Ba8Mn8O23 (#8) by ML-r2SCAN+U -> B0 101 GPa
O13Sc6SrW (#148), Cl on the O site, at the defect's most favorable μ limit by ML-r2SCAN with HSE06 band edges (remark: further charges may be stable) -> ΔHf (EF = E_VBM + Eg/2) 1.02 eV
BaCoNd4NiO10Ra (#4) by ML-DFT-HSE06 -> high-frequency dielectric constant 4.26
amorphous Bi58Ba26La16 oxide by ML-r2SCAN with HSE06's shift (remark: a learned potential made the glass; this method failed a lab check) -> estimated E_Tauc 3.13 eV
interface between TaIr3 and Ga2AsP(001) by ML-r2SCAN with HSE06 band edges (remark: this method failed a lab check) -> n-type Schottky barrier height 0.92 eV
a-Al0.43Nb0.32Ti0.25Ox by ML-r2SCAN with HSE06's shift (remark: a learned potential made the glass; this method failed a lab check) -> estimated E_Tauc 4.23 eV
AlZnZr3 (#63) by ML-DFT-r2SCAN -> resistivity ρ at 300 K 61 μΩ cm
a-Ga0.59S0.31Si0.1 by an ML model of a learned potential -> specific mass 3.97 g/cm3
Co3CrCu2 (#65) by ML-DFT-r2SCAN -> Drude plasma frequency 3.55 eV
BLa3O6 (#36), La interstitial by ML-r2SCAN with HSE06 band edges (remark: further charges may be stable) -> (+/0) CTL above the VBM 4.71 eV
amorphous Zn60Ge23Ga17 oxide by ML-DFT-r2SCAN (remark: a learned potential made the glass) -> zero-frequency dielectric constant 11.4
Cr2MnO8 (#5) by ML-DFT-r2SCAN -> hole mass 7.6 m_0
trigonal Ti6O(0001) on a hexagonal MnAs(10-10) substrate by ML-r2SCAN+rVV10 (remark: this method failed a lab check) -> work of separation W_sep 3.31 J m⁻²
CdGe9SiTe13 (#122), (101) surface by ML-r2SCAN+rVV10 -> surface energy σ 0.34 J m⁻²
IrNaO6Rb3 (#167) by ML-DFT-HSE06 -> estimated electronic band gap 1.24 eV
Fe(110) on CaSnO3(001) (orthorhombic perovskite structure) by ML-r2SCAN+rVV10 with HSE06 band edges -> n-type Schottky barrier height 0.33 eV